A fitted model's guesses for materials that may not exist.

formula & space group & case & method & ionisation energy [eV] \\
\hline
CdMn2UO6 & R3 & (11-23) surface, from the bulk band edges & ML-HSE06 & 5.89 \\